Estimates, from a fitted model

ML-estimated thermal conductivity [W/(m K)]
Ni5PB2: 19.9
YNiCl: 2.55
Hf2Al2Si3Ni5: 26.4
TlBSe2: 0.92
GaAs0.89Sb0.11: 13.2
cubic AgSmSe2 (Fm-3m, cubic): 0.87
YTa3O9: 2.35
K2W2CrO10: 1.58
FeLiSe2: 4.44
Mg3C3Al2O12: 4.72
FeGe3O7: 4.84
SmS0.88Co0.12Sb: 6.6
Fe1.4Ti0.6O3: 5.1
Dy2Yb2Lu2Ge6O21: 3.52
Be3Fe4Sr3SO12: 2.72
Y3MgCdAg3Te8: 0.63